{"formula": "Sr3Al2In3", "sg": "Cmcm", "xc": "ML-r2SCAN", "resistivity times mean free path along best axis [×10⁻¹⁶ Ω m²]": 25}
{"formula": "Sc2(CN2)3", "sg": "R-3c", "case": "point defect Li_i, at the allowed chemical potentials that minimize its formation energy", "xc": "ML-r2SCAN with HSE06 band edges", "remark": "further charges may be stable", "formation energy with Fermi level at valence band top (charge +1) [eV]": -2.1}
{"formula": "SrNiCu2", "sg": "R3m", "xc": "ML-r2SCAN", "reflectance (650 nm) [%]": 53}
{"formula": "SrY2Se4", "sg": "I-42d", "xc": "ML-r2SCAN+rVV10 and r2SCAN", "largest harvesting figure [GPa]": 1.2}